{"formula": "Ba8Bi5Mg3O24", "sg": "Pm-3m", "case": "neutral O vacancy, O-rich", "xc": "ML-r2SCAN", "formation energy [eV]": -0.07}